ML-DFT (r2SCAN) predicts that ordered Hf<sub>0.5</sub>Zr<sub>0.5</sub>RhSb (space group P1, #1) (at 300 kelvin) has a percent of heat-carrying phonon scattering due to four-phonon processes of 2.91.
ML-r2SCAN+rVV10 gives YScCoP<sub>3</sub> (space group P6<sub>3</sub>mc, #186) a ρ of 4.59 g cm⁻³.
ML-DFT (r2SCAN) predicts that TaCo<sub>2</sub>W<sub>2</sub>Mo<sub>4</sub> (space group C2/m, #12) has an electronic density of states at the Fermi level N(E<sub>F</sub>) of 0.565 per eV per atom.
ML-r2SCAN+rVV10 shifted to the HSE06 gap gives C<sub>6</sub>H<sub>12</sub>BaN<sub>4</sub>O<sub>9</sub>S<sub>2</sub> (space group P-1, #2) a refractive index along the c axis at 589 nm of 1.66.